Estimates, from a fitted model

Columns: ML-estimated bandgap [electron volts]; ML-estimated polycrystalline bulk modulus [GPa]; ML-estimated melting point [K]; ML-estimated Young modulus [GPa]
Si$_{0.96}$Ge$_{0.04}$C = 2.82, 217, 2700, 432
Ga1.65Sb0.35Te0.15 = 0.75, 49.1, 620, 67
ZnGe4 = 0.68, 64, 670, 100
CsCl0.94Br0.06O2 = 3.63, 16.5, 530, 19.0
Pb$_{0.87}$Sn$_{0.13}$S = 0.60, 48.8, 1200, 68
trigonal EuCu$_{0.4}$Co$_{1.6}$GeS$_4$ [P3$_1$21, trigonal] = 1.38, 59, 1300, 78
Sr$_3$V$_2$(SeO$_4$)$_4$ = 2.74, 52, 1200, 66
ClNaSe5.1Te0.9W2 = 1.35, 25.8, 920, 32.0
CuGa0.52Al0.48Se2 [I-42d] = 2.08, 71, 1300, 78
Zn2TeSe = 2.23, 59, 1600, 69
In2Se2.48Te0.52 [P61] = 1.58, 24.7, 1100, 32.2
AgEu2GaSe4 = 1.78, 45.6, 1300, 54
Cs$_2$SrGeS$_4$ = 3.65, 23.0, 1300, 25.3
Hg0.84Cd0.16Cl2 = 4.20, 17.6, 570, 18.0
Sn$_2$Bi$_2$Te$_2$S$_3$ = 0.43, 41.3, 930, 45.0
Sr3In3P5 = 1.18, 54, 1400, 76
BaCu$_2$GeO$_4$ = 2.40, 79, 1400, 85
tetragonal Eu$_{1.8}$Gd$_{0.2}$PdO$_4$ [P4/ncc, tetragonal] = 1.65, 145, 1900, 146
AlV(TeS4)2 = 1.31, 21.5, 800, 33.4
SrLaPO$_5$ = 6.81, 106, 2000, 128
LaSiTe$_3$ = 1.28, 36.4, 1300, 43.2
Te$_2$As$_2$O$_9$ = 3.93, 47.9, 960, 79
Li$_2$Ho$_2$SiO$_6$ = 6.60, 117, 1800, 168
Rb$_2$Mg$_4$HgN$_4$ = 1.64, 67, 1200, 102